Neural-network predictions for materials that may not exist (not first-principles results)

Within ML-r2SCAN+rVV10, the (100) surface of tetragonal ZrSnO4 (I4_1md) is found to have an ionization potential (IP) of 7.71 eV.